Surrogate-model predictions

Within ML-estimated r2SCAN+rVV10, VB (001) (Cmcm) on an Ag2BaSnSe4 (010) (I222) substrate (remark: this method failed a lab check: work of separation) is found to have a work of separation of 1.87 J/m².

Within ML-estimated r2SCAN+rVV10, Ce (111) in contact with ZnTiO3 (10−14) (remark: this method failed a lab check: a work of adhesion's change between two substrates) is found to have a work of separation of 2.46 J/m².

Within ML-estimated r2SCAN+rVV10, V6Si5 (110) (Ibam) on a PbTe (100) (Fm-3m) substrate (remark: this method failed a lab check: work of separation) is found to have a work of separation of 1.35 J/m².

Within ML-estimated r2SCAN+rVV10, NiMnSb (100) (F-43m) on a TlErS2 (0001) (R-3m) substrate (remark: this method failed a lab check: work of separation) is found to have a work of separation of 0.95 J/m².

LaZn5 (10-10) (P6/mmm) on a MgO2H2 (0001) (P-3m1) substrate was studied in ML-estimated r2SCAN+rVV10 (remark: this method failed a lab check: work of separation), where its work of separation equals 0.82 J/m².

Within ML-estimated r2SCAN+rVV10, IrO2 (100) (P42/mnm) on a Sr (10-10) (P63/mmc) substrate is found to have a work of separation of 4.87 J/m².

Within ML-estimated r2SCAN+rVV10, Al3Sc (111) in contact with OsO2 (101) (remark: this method has passed no lab check, and failed one on pairs that react) is found to have a work of separation of 3.56 J/m².

Within ML-estimated r2SCAN+rVV10, Zr2Si (101) (I4/mcm) on a Hf2Ge (101) (I4/mcm) substrate is found to have a work of separation of 3.85 J/m².